ML estimates (not calculations):

compound	space group	method	result
Cu1 Li1 Se1	F-43m	ML-r²SCAN	ε∞ (r2SCAN) 7.68
O24 Sc8 Te3 W1	Fd-3	ML-r²SCAN	ε∞ (r2SCAN) 4.52
C1 Li1 O6 Sc1 Ti1	Cm	ML-r²SCAN	ε∞ (r2SCAN) 4.04
P2 Se1 Te2	R-3m	ML-r2SCAN and r2SCAN+rVV10	electronic dielectric constant 31.7
La12NbSb3O28	C2/m	ML-r²SCAN	electronic dielectric constant 4.24
Be3 N10 Si5 Zn2	Pc	ML-r²SCAN	ε∞ (r2SCAN) 4.42
ordered Ba2.5Sr0.5TeO6	I41/a	ML-r²SCAN	ε∞ (r2SCAN) 3.67
B2 Cr1 Nd1 O6	R-3	ML-HSE06, on the structure from r2SCAN	HSE06 electronic dielectric constant 3.58
Al3 Cu1 S4 Te1	P1	ML-HSE06	electronic dielectric constant 5.36
ordered Ba0.25Sr1.75TiTcO6	Pmmm	ML-r²SCAN	electronic dielectric constant 6.74
Ba6Mn5O13	C2	ML-HSE06	electronic dielectric constant 4.55
AgSi12As2H8Cl	C2	ML-r2SCAN and r2SCAN+rVV10	electronic dielectric constant 6.87